Estimated by a model fitted to DFT

Fddd Sc2Te3(001) on Fd-3m Ca2Ta2O7(110); surrogate r2SCAN+rVV10; work of separation per unit area 0.6 J m⁻²
Cu15Si4(110) (I-43d)/Rb2S(110) (Fm-3m) interface; surrogate r2SCAN+rVV10 (remark: this method failed a lab check: work of separation); work of separation per unit area 0.9 J m⁻²
P4/nmm Bi2OS2(001) on Immm RbO(013); surrogate r2SCAN+rVV10; work of separation per unit area 0.2 J m⁻²
Pm-3n Nb3Au(100) on Fd-3m C(100); surrogate r2SCAN+rVV10 (remark: this method failed a lab check: work of separation); work of separation per unit area 5.2 J m⁻²
Al(100) (Fm-3m)/NdOCl(001) (P4/nmm) interface; surrogate r2SCAN+rVV10 (remark: this method failed a lab check: work of separation); work of separation per unit area 0.3 J m⁻²
Nb3S4(10-10) (P63/m)/ScPt3(110) (Pm-3m) interface; surrogate r2SCAN+rVV10; work of separation per unit area 2.4 J m⁻²
YbHg(110) (Pm-3m)/TiC(100) (Fm-3m) interface; surrogate r2SCAN+rVV10; work of separation per unit area 2 J m⁻²
Fe3Si(100) (Fm-3m)/Si(111) (Fd-3m) interface; surrogate r2SCAN+rVV10 (remark: this method failed a lab check: work of separation); work of separation per unit area 3.4 J m⁻²
Nb4N5(100) (I4/m)/PdGe(101) (Pnma) interface; surrogate r2SCAN+rVV10; work of separation per unit area 1.9 J m⁻²
Fe(110) (Im-3m)/ZnSb(001) (Pbca) interface; surrogate r2SCAN+rVV10 (remark: this method failed a lab check: work of separation); work of separation per unit area 2.3 J m⁻²
NbP(101) (I41md)/ZnF2(110) (P42/mnm) interface; surrogate r2SCAN+rVV10 (remark: this method failed a lab check: work of separation); work of separation per unit area 0.8 J m⁻²
F-43m SiC(110) on Fm-3m Ba2MgWO6(110); surrogate r2SCAN+rVV10; work of separation per unit area 1.6 J m⁻²
Pd5B2(201) (C2/c)/MgPd(100) (Pm-3m) interface; surrogate r2SCAN+rVV10; work of separation per unit area 3 J m⁻²
TaAs2(10-1) (C2/m)/BaAl2Te4(100) (P4/nbm) interface; surrogate r2SCAN+rVV10 (remark: this method failed a lab check: work of separation); work of separation per unit area 0.4 J m⁻²
Ni2Si(210)–Ag(001) interface; surrogate r2SCAN+rVV10 (remark: this method has passed no lab check, and failed one on pairs that react); interface separation energy 2.4 J m⁻²
CaCrO4(110) (I41/amd)/Cu2CdSiS4(110) (Pmn21) interface; surrogate r2SCAN+rVV10; work of separation per unit area 0.5 J m⁻²
Zr5Ge3(0001) (P63/mcm)/PdSi(101) (Pnma) interface; surrogate r2SCAN+rVV10; work of separation per unit area 3.1 J m⁻²
Ti5Se4(110) (I4/m)/ZrH2(101) (I4/mmm) interface; surrogate r2SCAN+rVV10; work of separation per unit area 1.2 J m⁻²
NaTmS2(10-14) (R-3m)/BiI3(01-12) (R-3) interface; surrogate r2SCAN+rVV10; work of separation per unit area 0.4 J m⁻²
Pmmn Cu3Al(100) on P63/mmc ZrNi3(0001); surrogate r2SCAN+rVV10; work of separation per unit area 4.1 J m⁻²
Nb3S4(10-10) (P63/m)/AlB2(10-11) (P6/mmm) interface; surrogate r2SCAN+rVV10; work of separation per unit area 1.7 J m⁻²
Fd-3m Si(111) on P-3m1 SnS2(0001); surrogate r2SCAN+rVV10; work of separation per unit area 1.3 J m⁻²
NbRuSb(110) (F-43m)/PbS(100) (Fm-3m) interface; surrogate r2SCAN+rVV10; work of separation per unit area 1.5 J m⁻²
NiB(010) (Cmcm)/MoN(10-10) (P63mc) interface; surrogate r2SCAN+rVV10; work of separation per unit area 3 J m⁻²
NdAlO3(10-14) (R-3c)/Y2O3(110) (Ia-3) interface; surrogate r2SCAN+rVV10; work of separation per unit area 1.8 J m⁻²
Ir(100) (Fm-3m)/HfB12(100) (Fm-3m) interface; surrogate r2SCAN+rVV10; work of separation per unit area 6.1 J m⁻²
CuS2(110) (Pa-3)/Pr2O2Se(01-11) (P-3m1) interface; surrogate r2SCAN+rVV10 (remark: this method failed a lab check: work of separation); work of separation per unit area 0.9 J m⁻²
CuAu(110) (P4/mmm)/Hf5Te4(110) (I4/m) interface; surrogate r2SCAN+rVV10; work of separation per unit area 1.6 J m⁻²
MoN(11-20) (P63mc)/Ca(110) (Fm-3m) interface; surrogate r2SCAN+rVV10; work of separation per unit area 2.1 J m⁻²
YF3(001)–Cd(0001) interface; surrogate r2SCAN+rVV10 (remark: this method failed a lab check: a work of adhesion's change between two substrates); interface separation energy 0.4 J m⁻²
MoP2(021) (Cmc21)/PtIn2(111) (Fm-3m) interface; surrogate r2SCAN+rVV10; work of separation per unit area 1.7 J m⁻²
Nb3B2(100) (P4/mbm)/NaScO2(10-14) (R-3m) interface; surrogate r2SCAN+rVV10 (remark: this method failed a lab check: work of separation); work of separation per unit area 1.7 J m⁻²